# Estimates from a network trained on simulations (not simulated directly)

Mg₂O₃Sr(011) surface (#71) by ML-RPBE -> adsorption energy of H by RPBE 0.75 eV
BaCu₃In₃Rh₉Te₁₆ (#59), Cu_In + In_Cu antisite pair, charge: 0 by ML-r2SCAN -> energy to exchange two nearby atoms 0.76 eV
Mg₂MoN₄Ti (#193) by ML-r2SCAN -> formation energy -1.28 eV/atom
Ge₄Hf₅(111) surface (#92) by ML-r2SCAN -> work function 4.26 eV
Ba0.5Pb0.5TiO3/SrSnO3 on KTa0.25Nb0.75O3(001) by an ML model of a dielectric-dependent hybrid+SOC (remark: this method failed a lab check) -> electron barrier from the first layer into the second 0.39 eV
Re2P on AlGaSb2(110) by ML-r2SCAN -> interface energy 1.24 J/m²
junction between InAs₁₋ₓPₓ (x = 0.8125) and In₀.₉₃₇₅Ga₀.₀₆₂₅As₀.₇₅P₀.₂₅ on InAs(001) by ML-HSE06+SOC (remark: this method failed a lab check) -> hole barrier from the first layer into the second -0.15 eV
crystalline W₃Lu/a-HfSiO₄ stack, with 4.5 interfacial O atoms per nm² by ML-r2SCAN (remark: a learned potential made the glass) -> unrelaxed work of separation 2.29 J/m²
ClSeY (#59) by ML-r²SCAN+rVV10 -> electron effective mass 0.96 m_e
cubic CaF₂(110) grown on cubic SnTe(110) by ML-r²SCAN+rVV10 (remark: this method failed a lab check) -> work of separation 0.31 J/m²
Ge₂Ni₃Ta (#12) by ML-r²SCAN, quasi-harmonic to first order -> mean linear thermal expansion at 300 K by r2SCAN 9.9 10⁻⁶/K
Br₄CuGa (#33), O_Br center by an ML model of the study of a defect (r²SCAN+rVV10, against HSE06's band edges) (remark: further charges may be stable) -> defect's formation energy in mid-gap, under the growth that favours it 1.54 eV
junction between GaN and MgₓZn₁₋ₓO (x = 0.1875) on ZnO(0001) by ML-HSE06+SOC (remark: this method failed a lab check) -> electron barrier from the first layer into the second -0.07 eV
calcium metasilicate (#2), Co_O center by ML-r²SCAN with HSE06 band edges (remark: further charges may be stable) -> transition level above valence band (+1/0) 3.09 eV
a-Ge₀.₀₄As₀.₁₇Sb₀.₁₆Te₀.₅₅Se₀.₀₈ by ML-r²SCAN+D3 (remark: a learned potential made the glass) -> estimated gap without tail states 1.01 eV
In₂Nb₂SiTa₃ (#6) by ML-r2SCAN -> plasma frequency 3.01 eV
F₆GaKNaTl (#216) by ML-r2SCAN -> shear modulus 25.4 GPa
Co(0001) on Mg-ended KMgF3(001) (cubic perovskite structure) by ML-r²SCAN+rVV10 (remark: this method failed a lab check) -> work of separation 0.53 J/m²
La₂NiO₁₄Te₅ (#15) by ML-r2SCAN -> electronic permittivity 4.24
β-TeO₃(112̄0) contacted by tetragonal SrGa₄(112), coincidence cell 2 by ML-r²SCAN+rVV10 with HSE06 band edges (remark: this method failed a lab check) -> electron barrier -0.39 eV
amorphous hafnium barium oxynitride (Ba/(Hf+Ba) = 0.48, N/(N+O) = 0.29) by ML-r²SCAN+rVV10 (remark: a learned potential made the glass) -> formation energy -2.84 eV/atom
LaS/CdSe(0001) metal-semiconductor junction by ML-r2SCAN -> interface energy -0.64 J/m²
Zr2Ni2Si3 (Cmcm) by ML-r2SCAN -> plasma frequency 2.35 eV
triclinic HfZrO₄(101) [baddeleyite (-101)] contacted by hexagonal TaS₂(0001), coincidence cell 2 by ML-r²SCAN+rVV10 with HSE06 band edges (remark: this method failed a lab check) -> electron barrier 3.71 eV
Cr₂Mn₂Ni₂O₉ (#1) by ML-r²SCAN+U -> electron effective mass 3.8 m_e
Y4Sc6Mo9N20 (P63/mmc) by ML-r2SCAN -> estimated band gap 0.00 eV
NiCu3 (P4/mmm), (101) surface by ML-r2SCAN -> work function 4.70 eV
Ba₂O₆SiV (#139) by ML-r²SCAN+U -> hole mass 5.1 m_e
Ga₆ZnZr(111) surface (#65) by ML-PBEsol -> surface energy 0.89 J/m2
NdSF (P4/nmm) by ML-r2SCAN -> static dielectric constant 15.1
Al₂Ca (#194), aluminum vacancy hopping, path: the easiest by ML-r²SCAN on a learned potential's paths -> migration barrier 0.93 eV
Mo₀.₆₇Si₀.₃₃ metallic glass (mass density 2.428 g cm⁻³) by ML-r²SCAN+rVV10 (remark: a learned potential made the glass) -> Young's modulus 224 GPa